## InGa7O12 [P-1], Sn on In's site
ML-r²SCAN with HSE06 band edges results
remark: further charges may be stable
ε(+/0) − E_v: 3.9 eV

## PbTiO3 (lead(II) titanate) [P4mm], H interstitial (H(i))
ML-DD-RSH-CAM results
remark: further charges may be stable
ε(+/0) − E_v: 2.8 eV

## CdAg2SiTeSe3 [Cm], F atom occupying a Se lattice site (F(Se))
ML-HSE results
remark: further charges may be stable
ε(+/0) − E_v: 1.2 eV

## SiS3 [P21/m], F atom occupying a S lattice site (F(S))
ML-HSE results
remark: further charges may be stable
ε(+/0) − E_v: 1.2 eV

## CdGeSe2 [I-42d], Fe atom occupying a Ge lattice site (Fe(Ge))
ML-DD-RSH-CAM results
remark: further charges may be stable
ε(+/0) − E_v: 0.2 eV

## ordered Ga1.5Al0.5O3 [R-3], Sn atom occupying a Ga lattice site (Sn(Ga))
ML-r²SCAN with HSE06 band edges results
remark: further charges may be stable
ε(+/0) − E_v: 5.1 eV

## AgAuO2 [P21/c], N on O's site
ML-HSE results
remark: further charges may be stable
ε(+/0) − E_v: 0.1 eV

## MgCN2 [R-3m], Ge on N's site
ML-r²SCAN with HSE06 band edges results
remark: further charges may be stable
ε(+/0) − E_v: 2.0 eV